Neural-network predictions for real and hypothetical materials (not calculations)

Compound; Symmetry; Theory; Incompressibility [GPa]
rhombohedral Ti₃Cu₅ZnIr intermetallic; R3m; ML-r2SCAN; 165